| Formula | Symmetry | Method | Result |
|---|---|---|---|
| FeNaS$_4$O$_{10}$ | Pnc2 | ML-r²SCAN+U and HSE06 | high-frequency dielectric constant 3.08 |
| SrB$_2$Se$_6$ | Cmce | ML-HSE06, on the structure from r²SCAN+rVV10 | high-frequency dielectric constant (HSE06) 5.46 |
| BaCo$_2$P$_4$O$_{14}$ | P$\bar{1}$ | ML-HSE06 hybrid DFT | high-frequency dielectric constant 3.21 |
| ZnSr$_2$O$_3$ | Cmmm | ML-r2SCAN meta-GGA | high-frequency dielectric constant 3.85 |
| In$_2$ZnSe$_2$S$_2$ | C2 | ML-HSE06 hybrid DFT | high-frequency dielectric constant 5.96 |
| NiPtF6 | Fm-3m | ML-r2SCAN meta-GGA | r2SCAN electronic dielectric constant 2.89 |
| GdSc2Al2Cu3O12 | P-1 | ML-HSE06 hybrid DFT | high-frequency dielectric constant 5.94 |
| Zn$_2$Tl$_4$BP$_3$O$_{10}$ | P4$_3$2$_1$2 | ML-r²SCAN+U | high-frequency dielectric constant 3.91 |
| Mg2HgSe3 | C2/c | ML-r2SCAN meta-GGA | r2SCAN electronic dielectric constant 7.99 |
| Sn$_2$Zn$_2$SbAs$_3$ | C2 | ML-r²SCAN and r²SCAN+rVV10 | high-frequency dielectric constant 15.2 |
| Fr3Mn2CuCl9 | P2/c | ML-r²SCAN+U+rVV10 and HSE06 | high-frequency dielectric constant 3.48 |
| V$_3$NiO$_8$ | C2 | ML-HSE06 hybrid DFT | high-frequency dielectric constant 3.72 |
| NdGaO3 | R-3c | ML-HSE06 hybrid DFT | high-frequency dielectric constant 4.24 |
| Ni2PdBr6 | Pnnm | ML-HSE06 hybrid DFT | high-frequency dielectric constant 4.57 |
| Fe$_8$VNp$_7$K$_{14}$O$_{46}$ | R3m | ML-r²SCAN+U+rVV10 and HSE06 | high-frequency dielectric constant 4.75 |
| LiDyTe$_2$ | P2$_1$2$_1$2$_1$ | ML-HSE06 hybrid DFT | high-frequency dielectric constant 7.36 |
| Cs$_2$Se$_3$ | Aea2 | ML-r2SCAN meta-GGA | r2SCAN electronic dielectric constant 4.31 |
| LuMgF$_5$ | C2/c | ML-r2SCAN meta-GGA | high-frequency dielectric constant 2.14 |
| TlCeSe2 | R-3m | ML-r²SCANh | high-frequency dielectric constant 6.52 |
| SnTbF$_7$ | P2$_1$/c | ML-r2SCAN meta-GGA | high-frequency dielectric constant 2.20 |
| Sr$_4$GeS$_5$ | I4 | ML-r²SCAN and r²SCAN+rVV10 | high-frequency dielectric constant 5.12 |
| ReSrO$_4$ | P2$_1$/c | ML-HSE06+D3 | high-frequency dielectric constant 4.03 |
| SnCa$_3$O$_4$ | P2$_1$/m | ML-r2SCAN meta-GGA | high-frequency dielectric constant 4.64 |
| Sn$_6$O$_{13}$H$_2$ | C2/m | ML-r2SCAN meta-GGA | high-frequency dielectric constant 3.73 |
| Mg$_2$AgF$_5$ | Cmcm | ML-HSE06 hybrid DFT | high-frequency dielectric constant 2.12 |
| barium calcium oxide BaCaO₂ | I4₁/amd, tetragonal | ML-r2SCAN meta-GGA | high-frequency dielectric constant 3.80 |
| CaSi$_3$GeN$_6$ | I$\bar{4}$2d | ML-r2SCAN meta-GGA | high-frequency dielectric constant 4.38 |
| HfAlSbO$_6$ | P4$_2$nm | ML-HSE06 hybrid DFT | high-frequency dielectric constant 3.76 |
| GaInS$_3$ | P1 | ML-r2SCAN meta-GGA | r2SCAN electronic dielectric constant 5.54 |
| Zr$_4$Mn$_2$Sr$_2$BaO$_{14}$ | C2 | ML-HSE06 hybrid DFT | high-frequency dielectric constant 4.52 |
| AcRb$_2$F$_5$ | Pnma | ML-r2SCAN meta-GGA | r2SCAN electronic dielectric constant 2.18 |
| WSrBa$_2$O$_6$ | I4/m | ML-r2SCAN meta-GGA | r2SCAN electronic dielectric constant 4.13 |